# Properties predicted by machine learning for possibly hypothetical materials

With ML-r²SCAN with hybrid band edges, we obtain for 4H-SiC with an a-GaO1.29N0.14 overlayer (remark: a learned potential made the glass; this method failed a lab check) a conduction band offset ΔEc (positive if lower in 4H-SiC) of -1.1 eV.
With ML-r²SCAN with hybrid band edges, we obtain for gallium nitride with an a-B0.7Hf0.3O1.2N0.3 overlayer (remark: a learned potential made the glass; this method failed a lab check) a conduction band offset ΔEc (positive if lower in GaN) of 3.0 eV.
With ML-r²SCAN with hybrid band edges, we obtain for indium arsenide with an a-SiO0.44N1.04 overlayer (remark: a learned potential made the glass; this method failed a lab check) a conduction band offset ΔEc (positive if lower in InAs) of 3.8 eV.
With ML-r²SCAN with hybrid band edges, we obtain for amorphous Ga0.6Y0.4O1.29N0.14 on InGaP2 (remark: a learned potential made the glass; this method failed a lab check) a conduction band offset ΔEc (positive if lower in InGaP2) of 0.8 eV.
With ML-r²SCAN with hybrid band edges, we obtain for amorphous Al0.8Sc0.2O1.5 on Si (remark: a learned potential made the glass; this method failed a lab check) a conduction band offset ΔEc (positive if lower in Si) of 1.7 eV.
Calculations on amorphous Ho0.9Sr0.1O1.45 on GaN with ML-r²SCAN with hybrid band edges (remark: a learned potential made the glass; this method failed a lab check; 4f levels left out) yield a conduction band offset ΔEc (positive if lower in GaN) of 1.4 eV.
Calculations on 4H-SiC with an a-Si0.9Y0.1O1.19N0.51 overlayer with ML-r²SCAN with hybrid band edges (remark: a learned potential made the glass; this method failed a lab check) yield a conduction band offset ΔEc (positive if lower in 4H-SiC) of 2.3 eV.
With ML-r²SCAN with hybrid band edges, we obtain for 4H-SiC with an a-Al0.9Si0.1O1.55 overlayer (remark: a learned potential made the glass; this method failed a lab check) a conduction band offset ΔEc (positive if lower in 4H-SiC) of 1.1 eV.
Calculations on 4H-SiC with an a-Ti0.6Ga0.4O1.8 overlayer with ML-r²SCAN with hybrid band edges (remark: a learned potential made the glass; this method failed a lab check) yield a conduction band offset ΔEc (positive if lower in 4H-SiC) of -0.1 eV.
Calculations on ML tungsten diselenide with an a-Er0.5Mg0.5O0.91As0.23 overlayer with ML-r²SCAN with hybrid band edges (remark: a learned potential made the glass; this method failed a lab check; 4f levels left out) yield a conduction band offset ΔEc (positive if lower in WSe2) of 2.2 eV.
Calculations on InGaAs2 with an a-Ti0.6Si0.4O2 overlayer with ML-r²SCAN with hybrid band edges (remark: a learned potential made the glass; this method failed a lab check) yield a conduction band offset ΔEc (positive if lower in InGaAs2) of 2.1 eV.
With ML-r²SCAN with hybrid band edges, we obtain for 4H-SiC with an a-Sr0.9Mg0.1O overlayer (remark: a learned potential made the glass; this method failed a lab check) a conduction band offset ΔEc (positive if lower in 4H-SiC) of -0.6 eV.